ML-r²SCAN+U+rVV10 gives ScCrNb4 in C2/m (remark: without LO-TO splitting) a maximum zone-center phonon frequency (no LO-TO splitting) of 259 1/cm.
ML-r²SCAN+rVV10 with HSE06 band edges gives Fe(110) on SnO2(101), lattice match 2 (remark: this method failed a lab check) a Schottky barrier Φn of -0.09 eV.